Machine-learning estimates, not calculations

According to ML-estimated r²SCAN+rVV10, rhombohedral B₆P(10-11)/tetragonal MnO₂(110) has a work of separation of 2.59 J/m².

At the ML-estimated r²SCAN+rVV10 level, a Pd(001)/Si₃N₄(0001) (α-silicon nitride type) stack (remark: this method failed its lab check) shows a work of separation of 2.14 J/m².

At the ML-estimated r²SCAN+rVV10 level, β-W(111)/monoclinic Ir₄Si₅(001) shows a work of separation of 5.75 J/m².

At the ML-estimated r²SCAN+rVV10 level, an Y(0001)/ζ-Fe2N-type V₂C(111) stack (remark: this method has passed no lab check, and failed one on pairs that react) shows a work of separation of 3.32 J/m².

According to ML-estimated r²SCAN+rVV10, cubic Pd₁₆S₇(110)/cubic LaZn(110) has a work of separation of 3.31 J/m².

According to ML-estimated r²SCAN+rVV10, tetragonal Hf₅Te₄(110)/B2 HoMg(100) has a work of separation of 1.69 J/m².

According to ML-estimated r²SCAN+rVV10, I4/m Hf5Te4(110) on I-42d AgInTe2(110) (remark: this method failed a lab check: work of separation) has a work of separation of 0.7 J/m².

At the ML-estimated r²SCAN+rVV10 level, bcc Mo(110)/hexagonal Nb₃S₄(10-10) shows a work of separation of 2.3 J/m².

At the ML-estimated r²SCAN+rVV10 level, cubic Ta₃Al₂C(110)/1:2 ordered perovskite Ba₃MgNb₂O₉(11-20) (remark: this method failed a lab check: work of separation) shows a work of separation of 2.24 J/m².

At the ML-estimated r²SCAN+rVV10 level, orthorhombic RuB₂(001)/tetragonal NbTe₄(111) shows a work of separation of 2.04 J/m².

According to ML-estimated r²SCAN+rVV10, an Y(0001)/BN(110) (zinc blende type) stack (remark: this method failed its lab check) has a work of separation of 2.1 J/m².

At the ML-estimated r²SCAN+rVV10 level, Pmn21 WTe2(001) on Im-3m Na(100) shows a work of separation of 0.7 J/m².